Machine-learning estimates, not calculations

orthorhombic W2C(101)/cubic K2SnCl6(111) junction
functional: ML-estimated r²SCAN+rVV10
remark: this method failed a lab check: work of separation
work of separation: 1.75 J/m²